Approximate values from a learned model for possibly hypothetical materials:

interface between Sb(0001) and TiO2(100) (rutile type)
functional: ML-r²SCAN+rVV10 with HSE06 band edges
n-SBH: 0.34 eV

interface between Pb(111) and fluorite-structured SrF2(111)
functional: ML-r²SCAN+rVV10 with HSE06 band edges
n-SBH: 3.40 eV

interface between V(110) and TiO2-ended cubic perovskite-structured BaTiO3(001)
functional: ML-r²SCAN+rVV10 with HSE06 band edges
n-SBH: -0.13 eV

interface between Ni(001) and scheelite-structured PbWO4(001)
functional: ML-r²SCAN+rVV10 with HSE06 band edges
n-SBH: 1.58 eV

CuAu(101) on LiTaO3(10−10) (lithium niobate structure)
functional: ML-r²SCAN+rVV10 with HSE06 band edges
n-SBH: 1.71 eV

interface between Au(001) and B-type pentoxide-structured Ta2O5(110)
functional: ML-r²SCAN+rVV10 with HSE06 band edges
n-SBH: 2.53 eV

interface between Fe(110) and rock salt-structured CaO(110)
functional: ML-r²SCAN+rVV10 with HSE06 band edges
n-SBH: 1.79 eV

interface between Cd(0001) and wolframite-structured ZnWO4(010)
functional: ML-r²SCAN+rVV10 with HSE06 band edges
n-SBH: 0.45 eV

interface between Zn(0001) and rutile-structured MgF2(101)
functional: ML-r²SCAN+rVV10 with HSE06 band edges
n-SBH: 2.88 eV

Ta(110) on Si2N2O(010) (sinoite structure)
functional: ML-r²SCAN+rVV10 with HSE06 band edges
n-SBH: 3.69 eV

interface between Os(0001) and rhombohedral perovskite-structured LaAlO3(10−14)
functional: ML-r²SCAN+rVV10 with HSE06 band edges
n-SBH: 1.89 eV

interface between Sb(0001) and rutile-structured SnO2(110)
functional: ML-r²SCAN+rVV10 with HSE06 band edges
n-SBH: -0.49 eV

interface between Cu3Au(111) and B-type pentoxide-structured Nb2O5(100)
functional: ML-r²SCAN+rVV10 with HSE06 band edges
n-SBH: 0.33 eV

interface between Li(110) and orthorhombic perovskite-structured CaTiO3(100)
functional: ML-r²SCAN+rVV10 with HSE06 band edges
n-SBH: -0.06 eV

interface between Mo(110) and thortveitite-structured Y2Si2O7(111)
functional: ML-r²SCAN+rVV10 with HSE06 band edges
n-SBH: 2.01 eV

interface between Sc(0001) and K2NiF4-structured Sr2TiO4(001)
functional: ML-r²SCAN+rVV10 with HSE06 band edges
n-SBH: -0.28 eV